compound	symmetry	method	E_vac − E_VBM [eV]
CaMnSiO₄ (001) surface	Imma	ML-r2SCAN+U+rVV10	4.82
Ge₃Te₄Se₂O₁₈ (001) surface	P1	ML-r2SCAN+rVV10	6.69